ML-HSE06 + spin-orbit coupling gives GaAs0.75P0.25/In0.0625Al0.8125Ga0.125As0.1875P0.8125 on GaAs(110) (remark: this method failed a lab check) a hole barrier from the first layer into the second of 0.7 eV.
ML-HSE06 + spin-orbit coupling predicts that Ge/Si0.5Ge0.5 on GaAs(001) (remark: this method failed a lab check) has a hole barrier from the first layer into the second of 0.4 eV.
ML-HSE06 + spin-orbit coupling predicts that the Ge₀.₂₅Si₀.₇₅/Ga₀.₄₃₇₅In₀.₅₆₂₅P heterojunction, pseudomorphic on Ge(001) (remark: this method failed a lab check) has a hole barrier from the first layer into the second of 0.4 eV.
ML-HSE06 + spin-orbit coupling gives the In₀.₄₃₇₅Ga₀.₅₆₂₅As₀.₂₅P₀.₇₅/Ga₀.₅₆₂₅In₀.₄₃₇₅As heterojunction, pseudomorphic on InP(001) (remark: this method failed a lab check) a hole barrier from the first layer into the second of -0.2 eV.